Approximate values from a learned model for known or invented materials (not calculations):

tetragonal CrZrF6 (space group I4/mmm, no. 139), Cr–Zr antisite pair, charge: 0 | ML-r2SCAN+U | total energy change on exchanging the positions of two nearby atoms: 2.4 eV
AlCr2C2 (space group Cmcm), (130) surface | ML-DFT (r2SCAN) | nitrogen adsorption energy calculated with the r²SCAN functional: -1.1 eV
amorphous SiO2/HfO2 gate stack with 75% Pm–25% Be oxide dipole layer | ML-DFT (r2SCAN) (remark: a learned potential made the glass; this method failed a lab check; the HfO2 is largely crystalline) | threshold-voltage change (ΔV_TH): -0.44 V
Mg3B7O13Br (space group Ima2) | ML-DFT (r2SCAN) | enthalpy of formation: -2.6 eV/atom
Ca2Cu3GaGe4 (space group P-4m2), (112) surface | ML-RPBE | DFT-RPBE adsorption energy E_ads of N: 0.5 eV
monoclinic Sr2NpUO6 (space group P21/c, no. 14) | ML-r2SCAN+U | valence-band hole effective mass: 6 m_e
monoclinic Gd2W2O9(010) (space group P21/c, no. 14), from the bulk band edges | ML-hybrid DFT (HSE06) | IP: 8.3 eV
tetragonal Mg3Ge2P4 (space group I41/acd, no. 142) | ML-DFT (r2SCAN) | valence-band hole effective mass: 0.9 m_e
C49Ag51 glass (density 2.050 g/cm³) | ML-DFT (r2SCAN) (remark: a learned potential made the glass) | ε_s: 14
RbTaO3/PbHfxTi1−xO3 (x = 0.5) heterojunction on PbZr0.75Ti0.25O3(001) | an ML model of a dielectric-dependent hybrid + SOC (remark: this method failed a lab check) | ΔE_v (RbTaO3 relative to PbHf0.5Ti0.5O3): -0.8 eV
cubic TiN (100)/cubic Si (110) | ML-r2SCAN+rVV10 (remark: this method failed a lab check) | work of interfacial separation: 1.4 J m⁻²
ScInS3 (space group P1), (1-10) surface | an ML model of the study of adsorption in HSE06 (starting from r2SCAN's structures) | CO adsorption energy (HSE06): -0.5 eV